| Formula | Symmetry | System | Method | Remark | Result |
|---|---|---|---|---|---|
| TlAgSnF6 | P312 | - | ML-r²SCAN | - | estimated energy gap 3.25 eV |
| NFO | #74 | - | ML-r2SCAN+U | without LO-TO splitting | highest-frequency Γ mode without LO–TO splitting 690 cm-1 |
| GaAl(PO4)2 | #5 | - | ML-r²SCAN | - | mh 6.4 mₑ |
| K2ZnPt2O6 | #12 | - | ML-r²SCAN | - | mh 4.1 mₑ |
| Rh3Hf electrode on amorphous zirconia | - | - | ML-r²SCAN | a learned potential made the glass | rigid work of separation 2.61 J/m² |
| cubic Laves phase NdMg2 | - | (311) surface | ML-r²SCAN | - | work function Φ 3.32 eV |
| amorphous As22Ge39Sb20Se19 | - | - | ML-r2SCAN with HSE06's shift | a learned potential made the glass; this method failed a lab check | estimated Tauc gap 0.39 eV |
| CsCrZrS4 | #6 | - | ML-r²SCAN | - | electron band mass 1.05 mₑ |